Estimates for ideal, clean interfaces

cubic Pd3Sn(111) grown on cubic Fe(100)
functional: ML-r2SCAN+rVV10
ideal work of separation: 3.2 J/m²